Values estimated by a neural network (not first-principles results)

With ML-r²SCAN, we obtain for ScMn7Pd12Pb2 (No. 5) a formation energy from the elements of -0.49 eV atom⁻¹.
With ML-r²SCAN, we obtain for SrCaLa12Sn7 (No. 44) a formation energy from the elements of -0.71 eV atom⁻¹.
With ML-r²SCAN, we obtain for Y3Mg3CuAu2 (No. 189) a formation energy from the elements of -0.58 eV atom⁻¹.
Calculations on Ca2SnN2 (No. 135) with ML-r²SCAN yield a formation energy from the elements of -0.80 eV atom⁻¹.